Values estimated by a neural network for real and hypothetical materials (not simulated directly).

Within an ML model of a learned potential, Al2O3/Y2O3-doped SiO2 glass (10.9 mol% Al2O3 and 3.4 mol% Y2O3) is found to have a ρ_mass of 2.4 g cm⁻³.
The (201) surface of SnTe (Pnma) was studied in ML-r2SCAN+D4, where its specific surface energy equals 0.3 J/m^2.
Sc2Al3Zn10Ag5S20 (I-42m) was studied in ML-r2SCANh, where its low-frequency dielectric constant equals 8.
Zn and Te on each other's sites in Mg3ZnTe4 (P-43m) (charge: 0) was studied in ML-r2SCAN+rVV10, where its formation energy of a pair of neighbouring anti-site defects equals 5.7 eV.
Within ML-r2SCAN+U+rVV10, Li3Mn5VCl15 (R-3m) is found to have a formation enthalpy of -1.7 eV per atom.
K1 P3 Rb1 (No. 69) was studied in ML-r2SCAN+rVV10 (remark: without LO-TO splitting), where its highest-frequency Γ mode without LO–TO splitting equals 519 cm^-1.
Within ML-HSE06 with spin–orbit coupling, the GaAs0.125P0.875/Al0.8125Ga0.1875As heterojunction (substrate: GaAs(001)) (remark: this method failed a lab check) is found to have a valence-band edge of GaAs0.125P0.875 above that of Al0.8125Ga0.1875As of 0.2 eV.
SrReH9 (Cmcm) was studied in ML-DFT-r2SCAN, where its low-frequency dielectric constant equals 10.
Within ML-r2SCAN+rVV10 with HSE06 band edges, titanium dioxide (112) (I41/amd) on cubic gadolinium oxide (110) (remark: 4f levels left out) is found to have a valence-band edge of TiO2 above that of Gd2O3 of -0.5 eV.
Within ML-DFT-r2SCAN, Sc12Co5Sb (Immm) is found to have a plasma energy of 1.4 eV.
Within ML-r2SCAN+U, the Cr1 O4 Te1(130) surface (No. 63) is found to have a specific surface energy of 0.6 J/m^2.
Co incorporated on the Ga sublattice (Co_Ga) in Bi1 Ga1 Ir2 Ti2 (No. 6) was studied in ML-r2SCAN with HSE06 band edges (remark: further charges may be stable), where its ε(0/-) − Ev equals 0.4 eV.